Estimated by a model fitted to DFT

| Compound | Case | Method | Remark | Charge-state transition level (4+/2+) under the CBM [eV] |
|---|---|---|---|---|
| m-HfO₂ | Br on the O site complexed with Lu on the Hf site | ML-DFT-HSE06 | shallow levels aren't counted | 5.47 |